# Output of a DFT surrogate for materials that may not exist

a fcc Cu (110)/SnSe (100) (Pnma) Schottky contact was studied in ML-r2SCAN+rVV10 with HSE06 band edges (remark: this method failed a lab check), where its electron barrier equals 0.20 eV.
Within ML-r2SCAN+rVV10, a (1 0 1)-oriented Ba₇SrZrTi₇S₂₄ surface (space group No. 31) (from the bulk band edges) is found to have an ionization energy of 5.56 eV.
Within ML-r2SCAN with HSE06 band edges, a Mo₂C/GaN (0001) stack (remark: this method failed a lab check) is found to have an electron barrier of 1.20 eV.
a (3 1 0)-oriented Zn₇FeAg₁₄Ge₇Te₃₀ surface (space group No. 139) was studied in ML-RPBE, where its adsorption energy of H by RPBE equals -0.04 eV.
HoBi2O4Br (space group P4/mmm) was studied in ML-DFT-r2SCAN (remark: 4f levels left out), where its predicted band gap equals 1.85 eV.
Within ML-r2SCAN with HSE06 band edges, the Cr_Rb defect in Rb₂ThTe₃ (space group No. 12) (in the growth that favours it most) (remark: further charges may be stable) is found to have a formation energy with Fermi level in mid gap of 1.39 eV.
Within ML-r2SCAN+rVV10, a NbC (100) contact to single-layer SnS₂ is found to have a unrelaxed work of separation of 1.09 J/m².
Within ML-r2SCAN+rVV10, BaInPTe (space group No. 69) is found to have an energy of formation of -1.04 eV/atom.
Within ML-r2SCAN+rVV10, fcc Ag (111) grown on cubic AgCl (100) (remark: this method failed a lab check) is found to have a work of separation of 1.04 J/m².
K2Cd(SeO3)2 (space group R-3m) was studied in ML-DFT-HSE06, where its electronic permittivity equals 2.90.
Within ML-DFT-r2SCAN, Gd₂GaSbO₇ (space group No. 74) is found to have a predicted band gap of 3.12 eV.
Within ML-r2SCAN with HSE06's shift, glassy Ge₀.₅₂Ti₀.₃₁Zr₀.₁₂Nb₀.₀₅O₂.₀₂₅ (remark: a learned potential made the glass; this method failed a lab check) is found to have a predicted Tauc gap of 4.56 eV.